Surrogate-model predictions

| compound | theory | remark | work of separation [J m-2] |
|---|---|---|---|
| Co2FeAl(100)/ZrTe(10-10) | ML-r2SCAN+rVV10 | - | 1.83 |
| Al(111)/Ca2V2O7(101) | ML-r2SCAN+rVV10 | this method failed a lab check: work of separation | 0.64 |
| Tc(10-11)/Nb2Se3(10-1) | ML-r2SCAN+rVV10 | - | 2.31 |
| Zr(0001) on Al-ended Ti2AlN(0001) (211 MAX structure) | ML-r2SCAN+rVV10 | this method has passed no lab check, and failed one on pairs that react | 3.41 |
| MgAg(110)/YCu5(10-10) | ML-r2SCAN+rVV10 | - | 2.12 |
| Pm-3n Mo3Si(110) on P42/mnm RuIn3(101) | ML-r2SCAN+rVV10 | this method failed a lab check: work of separation | 3.76 |
| NbC(110)/Na(110) interface | ML-r2SCAN+rVV10 | this method has passed no lab check, and failed one on pairs that react | 1.66 |
| ZnTiO3(10−14)/Ce(001) interface | ML-r2SCAN+rVV10 | this method failed a lab check: a work of adhesion's change between two substrates | 2.29 |
| MgPd(100)/CdTe(100) | ML-r2SCAN+rVV10 | this method failed a lab check: work of separation | 1.65 |
| β-W(100)/PtTe2(0001) | ML-r2SCAN+rVV10 | - | 2.51 |
| Ti2AlC(0001)/GaS(0001) | ML-r2SCAN+rVV10 | this method failed a lab check: work of separation | 1.83 |
| VC(110)/Al(001) interface | ML-r2SCAN+rVV10 | this method has passed no lab check, and failed one on pairs that react | 3.65 |
| Ta4N5(100)/CoPt(100) | ML-r2SCAN+rVV10 | - | 3.05 |
| I4/mcm Ta2B(101) on P63/mmc WS2(0001) | ML-r2SCAN+rVV10 | this method failed a lab check: work of separation | 1.48 |
| Pm-3m YB6(111) on P6/mmm SrAg5(0001) | ML-r2SCAN+rVV10 | - | 1.61 |
| Nb5Si3(101)/monoclinic MoO2(010) | ML-r2SCAN+rVV10 | - | 2.78 |
| Mo3Ge(111)/K2S(111) | ML-r2SCAN+rVV10 | this method failed a lab check: work of separation | 0.71 |
| YNi2(100)/Re(10-11) | ML-r2SCAN+rVV10 | - | 4.4 |
| Cu3TaTe4(110)/ZnTe(100) | ML-r2SCAN+rVV10 | - | 0.52 |
| In(101) on GeO2(101) (rutile structure) | ML-r2SCAN+rVV10 | this method failed a lab check: a work of adhesion's change between two substrates | 1.26 |
| Fm-3m Cu(110) on P4/mmm Ba2Nb5O9(001) | ML-r2SCAN+rVV10 | - | 1.47 |
| CoSi2(110)/SrSe(100) | ML-r2SCAN+rVV10 | this method failed a lab check: work of separation | 0.78 |
| NaCl(001)/In(101) interface | ML-r2SCAN+rVV10 | this method failed a lab check: a work of adhesion's change between two substrates | 0.27 |
| C2/m Nb6C5(110) on Pm-3m HfRu(110) | ML-r2SCAN+rVV10 | - | 3.72 |